{"formula": "ZnSnP2 (zinc tin phosphide)", "sg": "I-42d, no. 122", "case": "vanadium at the tin position", "xc": "ML-hybrid DFT (HSE06)", "remark": "further charges may be stable", "(1+/0) level relative to the valence band maximum [eV]": 0.0}
{"formula": "Rb2HgSiSe4", "sg": "I-42m", "case": "(110) surface", "xc": "ML-DFT (r2SCAN)", "ionization potential [eV]": 3.4}
{"formula": "P3Zn2Ga", "sg": "P4/mmm, no. 123", "xc": "ML-DFT (r2SCAN)", "formation energy from the elements [eV/atom]": -0.1}
{"formula": "Ge35Te26Se24S15 glass", "xc": "ML-r2SCAN+rVV10", "remark": "a learned potential made the glass", "tensile modulus [GPa]": 21}
{"formula": "Sr2InGaSe5", "sg": "Cmc21", "xc": "ML-r2SCAN+rVV10", "formation energy from the elements [eV/atom]": -1.4}
{"formula": "CuLu2Cl8", "sg": "P21/c", "xc": "ML-r2SCAN+U+rVV10", "estimated bandgap energy [eV]": 1.4}
{"formula": "amorphous B39Hf36Ta25 oxide", "xc": "ML-r2SCAN+rVV10", "remark": "a learned potential made the glass", "per-atom formation energy [eV/atom]": -3.1}
{"formula": "PtGa2/β-Ga2O3 (100)", "xc": "ML-r2SCAN with HSE06 band edges", "remark": "this method failed a lab check", "electron barrier height [eV]": 0.5}
{"formula": "ordered Zr0.6Hf0.4", "sg": "C2/c, no. 15", "xc": "ML-DFT (r2SCAN)", "estimated bandgap energy [eV]": 0.0}
{"formula": "copper zinc iridium oxide (CuZn2IrO6)", "sg": "P21/c, no. 14", "case": "(001) face, from the bulk band edges", "xc": "ML-hybrid DFT (HSE06)", "ionization potential [eV]": 6.3}
{"formula": "Rb2KCu2Cl6", "sg": "C2/m", "xc": "ML-r2SCAN+U+rVV10", "formation energy from the elements [eV/atom]": -1.5}
{"formula": "Hg2Sc2RbCsTe6", "sg": "Cmcm, no. 63", "xc": "ML-r2SCAN+rVV10", "shear modulus [GPa]": 15}
{"formula": "B2O3/GeO2-doped SiO2 glass (22 mol% B2O3 and 2.4 mol% GeO2)", "xc": "ML-r2SCAN+rVV10", "remark": "a learned potential made the glass", "mass density ρ_m [g/cm3]": 2.1}
{"formula": "amorphous La70Sb30 oxynitride with 40% N", "xc": "an ML model of a learned potential", "ρ_mass [g/cm3]": 5.7}
{"formula": "hexagonal MoS2 (0001) covered by CuAu3 (100)", "xc": "ML-r2SCAN+rVV10", "remark": "this method failed a lab check", "interface separation energy [J m-2]": 0.9}
{"formula": "Zr2Zn2Ga intermetallic", "sg": "Cmmm, no. 65", "xc": "ML-DFT (r2SCAN)", "formation energy from the elements [eV/atom]": -0.5}
{"formula": "amorphous Ga35La35Mg21Ti9 oxynitride with 33% N", "xc": "ML-DFT (r2SCAN)", "remark": "a learned potential made the glass", "ΔE_form [eV/atom]": -2.3}
{"formula": "SrO-SiO2-TiO2 glass (37 mol% SiO2 and 20 mol% TiO2, balance SrO)", "xc": "ML-DFT (r2SCAN)", "remark": "a learned potential made the glass", "ΔE_form [eV/atom]": -3.2}
{"formula": "Ca2BeCrN4", "sg": "Pmmn", "xc": "ML-DFT (r2SCAN)", "m_h* [m_0]": 1.2}
{"formula": "YGa2/AlGaN2 (000-1)", "xc": "ML-DFT (r2SCAN)", "interfacial energy per unit area (γ_int) [J m-2]": 1.1}
{"formula": "β-Mn-type Al2Mo3C", "case": "V_Al migration, path: the easiest", "xc": "ML-r2SCAN on a learned potential's paths", "diffusion barrier [eV]": 0.6}
{"formula": "SnTaO5P(010) slab", "sg": "P-1, no. 2", "case": "from the bulk band edges", "xc": "ML-r2SCAN+U", "ionization potential [eV]": 5.5}
{"formula": "MgZr8Mn2Ga intermetallic", "sg": "I-4, no. 82", "case": "(312) face", "xc": "ML-DFT (r2SCAN)", "surface formation energy [J m-2]": 1.7}
{"formula": "Se82S15In3 glass", "xc": "ML-r2SCAN with HSE06's shift", "remark": "a learned potential made the glass; this method failed a lab check", "estimated E_Tauc [eV]": 1.5}